Estimates, from a fitted model

# ML-estimated formation energy [eV/atom]; ML-estimated rigidity modulus [GPa]; ML-estimated linear coefficient of thermal expansion [ppm/K]; ML-estimated highest phonon frequency [cm⁻¹]; ML-estimated mean atomic volume [Å³]
Dy$_3$PCI$_{10}$ -1.01, 9.0, 22.7, 491, 37.4
Co$_2$ZrTl -0.26, 63, 11.4, 216, 15.45
As$_2$Si$_3$O$_{11}$ -2.36, 48.0, 8.1, 1109, 12.53
SnEuNd2Te2S4 -1.69, 24.1, 12.4, 298, 26.5
Y$_{0.4}$Yb$_{0.6}$PO$_4$ -3.30, 66, 5.9, 1113, 11.86
Fe0.19Ni0.81 -0.08, 83, 12.1, 288, 11.10
TlCu$_2$Te$_{1.4}$S$_{0.6}$ -0.22, 15.2, 22.6, 265, 22.8
Rb$_7$HCo$_3$F$_{14}$ -2.66, 17.0, 24.6, 762, 16.97